{"compound": "a-Si34Sc4.2O37.1N24.7", "method": "an ML model of a learned potential", "ρ [g/cc]": 2.7}
{"compound": "calcium magnesium orthosilicate (CaMgSiO4)", "space_group": "Pnma, No. 62", "system": "v_Si (q = 0) defect, Si-rich", "method": "ML-DFT-r2SCAN", "E_f [eV]": 13.5}
{"compound": "GaMg2SbN4", "space_group": "Pc, No. 7", "system": "(230) surface plane", "method": "ML-r2SCAN+rVV10", "specific surface energy [J/m2]": 1.8}
{"compound": "Cu3Mn3S8", "space_group": "R-3m", "method": "ML-DFT-r2SCAN", "heat of formation [eV atom⁻¹]": -0.6}
{"compound": "Fe5Pd4", "space_group": "I4/mmm", "system": "neutral Fe vacancy, Fe-rich", "method": "ML-DFT-r2SCAN", "E_f [eV]": 1.3}
{"compound": "NiSr2TeO6", "space_group": "Fm-3m, No. 225", "system": "(110) surface plane, from the bulk band edges", "method": "ML-r2SCAN+U", "ionisation energy [eV]": 6.8}
{"compound": "Sr5SiPd4", "space_group": "P4/mmm, No. 123", "method": "ML-DFT-r2SCAN", "plasma frequency [eV]": 3.2}
{"compound": "Ti4Si3O", "space_group": "Cmmm, No. 65", "system": "(010) surface plane", "method": "ML-DFT-r2SCAN", "N adsorption energy (r2SCAN) [eV]": -1.1}
{"compound": "ZnCrN2 (zinc chromium nitride)", "space_group": "Pna2_1, No. 33", "method": "ML-DFT-r2SCAN", "heat of formation [eV atom⁻¹]": -0.4}
{"compound": "SrCaGe", "space_group": "Pnma", "system": "(101) surface", "method": "ML-DFT-r2SCAN", "specific surface energy [J/m2]": 0.7}
{"compound": "Hf5Zr10H24 (hafnium zirconium hydride)", "space_group": "I4cm, No. 108", "method": "ML-DFT-r2SCAN", "heat of formation [eV atom⁻¹]": -0.6}
{"compound": "Al2CaTe2Se2", "space_group": "R-3m, No. 166", "method": "ML-r2SCAN+rVV10", "CBM effective mass [m0]": 0.4}
{"compound": "VIr3(111) (Pm-3m) deposited on BaMg2P2(0001) (P-3m1)", "method": "ML-r2SCAN+rVV10", "remark": "this method failed a lab check", "work of separation [J/m2]": 2.1}
{"compound": "KNbO3/SrHf0.75Sn0.25O3 heterojunction (substrate: PrScO3(001))", "method": "an ML model of a dielectric-dependent hybrid+SOC", "remark": "this method failed a lab check", "VBM of the first layer relative to the second layer [eV]": 0.7}
{"compound": "LiCr2Re2F15 (lithium chromium rhenium fluoride)", "space_group": "C2/c, No. 15", "system": "(101) surface plane", "method": "ML-r2SCAN+U", "ionisation energy [eV]": 6.6}
{"compound": "Rb2NpIr3O12 (rubidium neptunium iridium oxide)", "space_group": "R-3m, No. 166", "method": "ML-DFT-r2SCAN", "heat of formation [eV atom⁻¹]": -1.5}